These calculated values have been blurred a little, so none is exact

| Compound | Space group | Case | Theory | Remark | Binding energy (positive if they attract) (Lu_Hf(0) + Lu_Hf(+1) → Lu_Hf–Lu_Hf(+1)) [eV] |
|---|---|---|---|---|---|
| monoclinic HfO2 | P21/c | Lu on Hf's site next to Lu on Hf's site | approximate HSE06 | the host may rearrange around Lu_Hf–Lu_Hf(+1); a lower state of Lu_Hf–Lu_Hf(+1) may be missing | 1.65 |